Output of a DFT surrogate for real and hypothetical materials (not first-principles results).

Lu16Zr15SnO56 (Cm), temperature: 300 by ML-r2SCAN => r2SCAN-BTE orientationally averaged lattice thermal conductivity at 300 K in the isotopically pure limit 5.8 W/(m·K)
CrVO3 (Ibca), at 300 K by ML-r2SCAN+rVV10 => isotopically pure lattice thermal conductivity 26.6 W/(m·K)
BiAsCl2F6 (P2), at 300 K by ML-r2SCAN+rVV10 => isotopically pure lattice thermal conductivity 0.58 W/(m·K)
Ba3AmMgAlCrO10 (P42nm), at 300 K by ML-r2SCAN+U => isotopically pure lattice thermal conductivity 3.13 W/(m·K)
SrCaMgSbP (Cmc21) by ML-r2SCAN => r2SCAN-BTE orientationally averaged lattice thermal conductivity at 300 K in the isotopically pure limit 2.58 W/(m·K)
NaBaAs (P-62m), at 300 K by ML-r2SCAN+rVV10 => isotopically pure lattice thermal conductivity 2.06 W/(m·K)
LiYTe2 (P2/m), temperature: 300 by ML-r2SCAN => r2SCAN-BTE orientationally averaged lattice thermal conductivity at 300 K in the isotopically pure limit 2.44 W/(m·K)
Ba2AgAs (Fm-3m), at 300 K by ML-r2SCAN+rVV10 => isotopically pure lattice thermal conductivity 1.06 W/(m·K)